Neural-network predictions.

Task: estimate the ML-hybrid DFT (HSE06) result for NaLiBaInAlO2N2 (P2/m).
Answer: estimated band gap Eg 2.6 eV

Q: What does ML-hybrid DFT (HSE06) give for Y2Au3Sc5O10 (P21/c)?
A: The estimated band gap Eg is 1.8 eV.

Task: estimate the ML-hybrid DFT (HSE06) result for Zr2In4PdSe8 (P-3m1).
Answer: estimated band gap Eg 0.1 eV

Q: What does ML-hybrid DFT (HSE06) give for Ba2CaCu2ZnO6 (P4/mmm)?
A: The estimated band gap Eg is 2.0 eV.